Approximate values from a learned model (not simulated directly).

Calculations on the junction between InP and Al₀.₈₁₂₅Ga₀.₁₈₇₅As on GaAs(001) with ML-HSE06 + SOC (remark: this method failed a lab check) yield an electron barrier from the first layer into the second of 0.40 eV.